Estimated by a model fitted to DFT

P63/mmc Be(0001) on Pm-3m TmMg(110); surrogate r²SCAN+rVV10; work of separation 2.71 J/m2
Nb<sub>5</sub>Se<sub>4</sub>(110) grown on LaVO<sub>4</sub>(010); surrogate r²SCAN+rVV10 (remark: this method failed a lab check: work of separation); work of separation 1 J/m2
Ir(110) grown on Sm<sub>2</sub>O<sub>2</sub>Se(01-11); surrogate r²SCAN+rVV10 (remark: this method failed a lab check: work of separation); work of separation 1.98 J/m2
P(010) grown on InGaSb<sub>2</sub>(112) [zincblende (110)]; surrogate r²SCAN+rVV10; work of separation 0.24 J/m2
CoAl(110) deposited on IrSi(011) (MnP structure); surrogate r²SCAN+rVV10 (remark: this method has passed no lab check, and failed one on pairs that react); work of separation 3.43 J/m2
IrO<sub>2</sub>(110) grown on CoGa(111); surrogate r²SCAN+rVV10; work of separation 3.03 J/m2
SmRh(100) grown on SrNbO<sub>3</sub>(010); surrogate r²SCAN+rVV10; work of separation 2.88 J/m2
MoP(0001) grown on W<sub>2</sub>B(101); surrogate r²SCAN+rVV10; work of separation 5.89 J/m2